These calculated values have been blurred a little, so none is exact

According to approximate HSE06, a missing Zn atom beside a V_Se vacancy in zinc-blende ZnSe (space group F-43m) has a (0/-2) level measured from the valence band maximum of 1.73 eV. According to approximate HSE06, Mg on Ti's site next to interstitial H in anatase TiO2 (space group I41/amd) (remark: the host may rearrange around Mg_Ti–H_i(+2); the host may rearrange around Mg_Ti–H_i(+1)) has a ε(+2/+1) − E_V of 0.72 eV. At the approximate HSE06 level, the Si_Hf substitutional defect and the C_O substitutional defect side by side in HfZrO4 (space group Pc) (an ordered alloy) (remark: the host may rearrange around C_O–Si_Hf(+6); C_O–Si_Hf(+6) may not be converged; the host may rearrange around C_O(+6); C_O(+6) may not be converged) shows a binding energy of the pair in charge state +6 of 2.49 eV. According to approximate HSE06, the Hf_Al-V_N pair in wurtzite AlN has a pair binding energy for a Fermi level at mid-gap of -0.39 eV. According to approximate HSE06, the nearest-neighbour pair of Al occupying one Si site and N occupying one O site in α-quartz SiO2 (space group P3221) has a (+1/0) level measured from the valence band maximum of 1.88 eV. According to approximate HSE06, Al on Y's site in cubic Y2O3 (space group Ia-3) has a +2/+1 thermodynamic level (from VBM) of 0.79 eV. According to approximate r2SCAN, N_i [0] in zinc-blende GaP (unpaired electrons: 1) has a kinetic barrier to long-range diffusion (in all three dimensions) of 1.64 eV. At the approximate HSE06 level, the 1NN complex of Nb at a site normally held by Hf with one S atom in place of a host O atom in monoclinic HfO2 (remark: a level of Nb_Hf–S_O may be missing) shows a defect-pair binding energy for Nb_Hf(+1) + S_O(+4) → Nb_Hf–S_O(+5) of -0.56 eV. At the approximate HSE06 level, substitutional Al on the Zn site and one Li atom in place of a host Zn atom side by side in wurtzite ZnO (remark: Li_Zn probably holds its hole too weakly here) shows an equilibrium binding energy at the conduction band's bottom of 0.89 eV. According to approximate HSE06, a Cu atom occupying a Ga site next to substitutional Ga on the As sublattice in zinc-blende GaAs (remark: Cu_Ga–Ga_As can rearrange into a lower defect) has a CBM-referenced depth of ε(0/-1) of 1 eV. At the approximate HSE06 level, the Sc_Zr substitutional defect as a nearest neighbour of Si at a site normally held by Zr in monoclinic ZrO2 (space group P21/c) shows a defect-pair binding energy for Sc_Zr(-1) + Si_Zr(0) → Sc_Zr–Si_Zr(-1) of 0.36 eV. At the approximate HSE06 level, N on the O sublattice paired with Si occupying one Al site at nearest-neighbour distance in α-Al2O3 (space group R-3c) shows a binding energy of the pair in charge state 0 of 0.74 eV.